Surrogate-model predictions

α-Th(100)/tetragonal WB(001) stack
functional: ML-estimated r2SCAN+rVV10
work of interfacial separation: 3.69 J m-2

rhombohedral PtTe(0001)/rhombohedral YOF(0001) stack
functional: ML-estimated r2SCAN+rVV10
remark: this method failed a lab check: work of separation
work of interfacial separation: 0.37 J m-2

orthorhombic TaNi3(100)/cubic TmMg(110) stack
functional: ML-estimated r2SCAN+rVV10
work of interfacial separation: 3.65 J m-2

tetragonal TaTe4(100)/monoclinic Pd5B2(201) stack
functional: ML-estimated r2SCAN+rVV10
work of interfacial separation: 1.54 J m-2

Imm2 Cu2SnTe3(010) on Fm-3m NdTe(100)
functional: ML-estimated r2SCAN+rVV10
work of interfacial separation: 0.78 J m-2

tetragonal TiAl3(001)/tetragonal ZrAl3(001) stack
functional: ML-estimated r2SCAN+rVV10
work of interfacial separation: 4.15 J m-2

Pnma SrRuO3(010) on P6/mmm YCu5(10-10)
functional: ML-estimated r2SCAN+rVV10
work of interfacial separation: 4.11 J m-2

hexagonal WN(10-10)/trigonal NiTe2(0001) stack
functional: ML-estimated r2SCAN+rVV10
work of interfacial separation: 0.49 J m-2